Estimates for ideal, clean interfaces

[ML-predicted r2SCAN+rVV10] Pnnm OsP2(101) on I4mm Pb2ZrTiO6(110) [perovskite (100)]: work per unit area to separate the interface into two free surfaces = 1.45 J m-2
[ML-predicted r2SCAN+rVV10] Ir(110) (Fm-3m) on top of YSi(111) (Cmcm): work per unit area to separate the interface into two free surfaces = 4.36 J m-2
[ML-predicted r2SCAN+rVV10] Ca(001)/YAlO₃(100) stack (remark: this method failed a lab check: a work of adhesion's change between two substrates): reversible work per unit area to separate the interface into two free surfaces = 1.22 J m-2
[ML-predicted r2SCAN+rVV10] TiRu(100) (Pm-3m) on top of SrS(100) (Fm-3m) (remark: this method failed a lab check: work of separation): work per unit area to separate the interface into two free surfaces = 1.56 J m-2
[ML-predicted r2SCAN+rVV10] I4/mmm TiAl3(101) on P63/mmc Zr(0001): work per unit area to separate the interface into two free surfaces = 3.33 J m-2
[ML-predicted r2SCAN+rVV10] P-4m2 CdZnTe2(112) [zincblende (110)] on Pca21 PtGeSe(010): work per unit area to separate the interface into two free surfaces = 0.57 J m-2
[ML-predicted r2SCAN+rVV10] Co₂MnSn(100) (Fm-3m) on top of InP(100) (F-43m) (remark: this method failed a lab check: work of separation): work per unit area to separate the interface into two free surfaces = 3.15 J m-2
[ML-predicted r2SCAN+rVV10] AlGaAs₂(112) (P-4m2) [zincblende (110)] on top of TiCoSb(110) (F-43m): work per unit area to separate the interface into two free surfaces = 2.39 J m-2